Crystal & Symmetry & Case & Method & Result \\
\hline
BeSiN₂ & I4̄2d & - & ML-r2SCAN meta-GGA & isotopically pure average lattice thermal conductivity at 300 K (r2SCAN, BTE) 184 W/mK \\
Ca3Mn2TiO9 & Pbam & at 300 K & ML-r2SCAN+U & isotope-pure lattice thermal conductivity (LTC) 5.0 W/mK \\
Ca₂ZnN₂ & I4/mmm & - & ML-r2SCAN meta-GGA & isotopically pure average lattice thermal conductivity at 300 K (r2SCAN, BTE) 12.6 W/mK \\
Sm₄Tc₃RuO₁₄ & P1̄ & T = 300 K & ML-r2SCAN meta-GGA & isotope-pure lattice thermal conductivity (LTC) 4.4 W/mK \\
wurtz-stannite Ag₂CdGeS₄ & - & T = 300 K & ML-r2SCAN meta-GGA & isotope-pure lattice thermal conductivity (LTC) 0.73 W/mK \\
CdIn4P4W2S6 & Cc & at 300 K & ML-r2SCAN meta-GGA & isotope-pure lattice thermal conductivity (LTC) 3.6 W/mK \\
Cd₂ZnTe₃ & I4̄2d & T = 300 K & ML-r2SCAN+rVV10 & isotope-pure lattice thermal conductivity (LTC) 4.3 W/mK \\
ZnAl₄P₄S & P1 & T = 300 K & ML-r2SCAN+rVV10 & isotope-pure lattice thermal conductivity (LTC) 21.4 W/mK \\
Li₂Sc₂CO₂ & R3̄m & T = 300 K & ML-r2SCAN meta-GGA & isotope-pure lattice thermal conductivity (LTC) 12.6 W/mK \\
HfZr₂Pd₄Sb₄ & I4̄2m & T = 300 K & ML-r2SCAN meta-GGA & isotope-pure lattice thermal conductivity (LTC) 7.5 W/mK \\
MgIr₂O₄ & Fd3̄m & temperature: 300 & ML-r2SCAN meta-GGA & isotopically pure average lattice thermal conductivity at 300 K (r2SCAN, BTE) 39 W/mK \\
Cd₄SSe₃ & R3m & T = 300 K & ML-r2SCAN+rVV10 & isotope-pure lattice thermal conductivity (LTC) 5.8 W/mK \\
Al₂O₂Se & P3̄m1 & temperature: 300 & ML-r2SCAN meta-GGA & isotopically pure average lattice thermal conductivity at 300 K (r2SCAN, BTE) 19.6 W/mK \\
SrCaHfSnO₆ & F4̄3m & temperature: 300 & ML-r2SCAN meta-GGA & isotopically pure average lattice thermal conductivity at 300 K (r2SCAN, BTE) 2.92 W/mK \\
Hf2SnPbSe3O3 & P1 & at 300 K & ML-r2SCAN meta-GGA & isotope-pure lattice thermal conductivity (LTC) 1.83 W/mK \\
Ta₈Nb₇ReCl₃O₂₄F₂₁ & Cc & T = 300 K & ML-r2SCAN meta-GGA & isotope-pure lattice thermal conductivity (LTC) 2.47 W/mK \\
ZnB₃As₃Se & R3m & temperature: 300 & ML-r2SCAN meta-GGA & isotopically pure average lattice thermal conductivity at 300 K (r2SCAN, BTE) 39 W/mK \\
BaSrZn₂S₂O₂ & Cmcm & - & ML-r2SCAN meta-GGA & isotopically pure average lattice thermal conductivity at 300 K (r2SCAN, BTE) 3.4 W/mK \\
Ba₃NdInO₆ & R3̄c & T = 300 K & ML-r2SCAN meta-GGA & isotope-pure lattice thermal conductivity (LTC) 3.5 W/mK \\
Li₂TiO₃ & Cmc2₁ & T = 300 K & ML-r2SCAN+U & isotope-pure lattice thermal conductivity (LTC) 11.6 W/mK \\
Tl2Pb2Se3 & R-3m & at 300 K & ML-r2SCAN+rVV10 & isotope-pure lattice thermal conductivity (LTC) 0.71 W/mK \\
Sr₂Sb₂Se₅ & Ima2 & T = 300 K & ML-r2SCAN+rVV10 & isotope-pure lattice thermal conductivity (LTC) 0.71 W/mK \\
Bi2Sr3O2Cl8 & C2/m & at 300 K & ML-r2SCAN+rVV10 & isotope-pure lattice thermal conductivity (LTC) 0.79 W/mK \\
Nd₂Ta₂Ge₃O₁₃ & R3̄ & T = 300 K & ML-r2SCAN meta-GGA & isotope-pure lattice thermal conductivity (LTC) 2.84 W/mK \\
BiCrSbO₆ & Cc & T = 300 K & ML-r2SCAN+U & isotope-pure lattice thermal conductivity (LTC) 5.5 W/mK \\
BaHf₄Mg₃Se₃S₉ & Pnma & - & ML-r2SCAN+rVV10 & isotopically pure average lattice thermal conductivity at 300 K (r2SCAN, BTE) 1.60 W/mK \\
Mg₂ZnSbP & Cmc2₁ & T = 300 K & ML-r2SCAN+rVV10 & isotope-pure lattice thermal conductivity (LTC) 1.59 W/mK \\
YMoN₃ & Pm & T = 300 K & ML-r2SCAN meta-GGA & isotope-pure lattice thermal conductivity (LTC) 10.1 W/mK \\
Hf₂N₂S & P3̄m1 & T = 300 K & ML-r2SCAN meta-GGA & isotope-pure lattice thermal conductivity (LTC) 15.5 W/mK \\
Be₂MoO₄(TeO₃) & P2₁ & - & ML-r2SCAN meta-GGA & isotopically pure average lattice thermal conductivity at 300 K (r2SCAN, BTE) 3.06 W/mK \\
Si₂S₅ & Cmcm & T = 300 K & ML-r2SCAN+rVV10 & isotope-pure lattice thermal conductivity (LTC) 5.8 W/mK \\
Cd₂FeCo₂AgF₁₂ & Fdd2 & T = 300 K & ML-r2SCAN+U & isotope-pure lattice thermal conductivity (LTC) 1.49 W/mK \\